Calculated results with some random noise added

* 4H-SiC, 1NN complex of an empty C lattice site with Sc at a site normally held by Si: approximate HSE06 binding energy (positive if they attract) (Sc_Si(-1) + v_C(+2) → Sc_Si–v_C(+1)) 2.62 eV